Estimates, from a fitted model

ML-estimated volume per atom [Å³]:
NiFeGe2O6 = 11.08
Sr3Si3Hg3Mo2S16 = 22.9
FeScF6 = 14.38
Nb2Ba2S4O15 = 14.69